About these data: all values are estimated by a machine-learned model of the named method and are neither calculated nor measured. Some random noise has been added.

With exchange and correlation described by estimated HSE06, the pair binding energy for substitutional Li on the W site with a single Nb adatom as its nearest neighbour in 1L-WSe2 (remark: all defects neutral) is 5.5 eV.
The predicted relaxed work of separation (cost per unit area of detaching the film, with the impurity on the more favourable face) for the NiAl(110)/rutile-type MgF2(100) stack with a sheet density of 3.6e14 F atoms per cm² between the layers (remark: this method failed a lab check: a work of adhesion's change between two substrates), using estimated r²SCAN+rVV10, is 0.8 J/m2.
We consider a Nb interstitial defect paired with a Pt interstitial defect in Ge, for which the estimated HSE06 binding energy (positive if they attract) (between neutral defects) is 1.29 eV.
The estimated r2SCAN number for the film-substrate work of separation (including relaxation, with the impurity remaining on the surface where it is more stable) of W(110) in contact with Ti-terminated Mn5Si3-type Ti5Si3(0001) across an interface containing B impurities at 6.3e14 cm⁻² (remark: not checked against measurements) is 4.8 J/m2.
For the Zr2Si (relaxed from COD 2310931)/Ge(111) heterointerface hosting an extra Zn atom between lattice sites (remark: an idealized interface), the interface segregation energy at the estimated r2SCAN level of theory is -2.9 eV.
Within the estimated r²SCAN+rVV10 approximation, the relaxed interfacial work of separation for Be(0001) on Mo-terminated rhombohedral MoB2-type MoB2(0001) with 11.2 atoms of N per square nanometre between them (remark: this method has passed no lab check, and failed one on pairs that react) takes the value 3.2 J/m2.
Turning to the platinum–sodium complex (Pt_Si–Na_i) in β-Si3N4 (P6_3/m, #176), the estimated HSE06 binding energy (positive if they attract) (between neutral defects) amounts to about 4.7 eV.
Result for the dopant-decorated vacancy BiV in germanium with an interstitial Zr atom attached, estimated HSE06 level, neutral-interstitial binding energy: 2.48 eV.
For In(101) deposited over 5.4e14 atoms/cm² of Cl on B-terminated CuAl2-type Mo2B(001) (remark: this method has passed no lab check, and failed one on pairs that react), the relaxed separation work at the estimated r²SCAN+rVV10 level of theory is 1.25 J/m2.
Based on estimated r2SCAN, the interfacial segregation energy (energy at the preferred interface site, taking the semiconductor interior as zero) for an interface between YB2 (relaxed from COD 1510853) and Si(001) containing a single Zn atom replacing Si (remark: an idealized interface) is estimated at -1.67 eV.
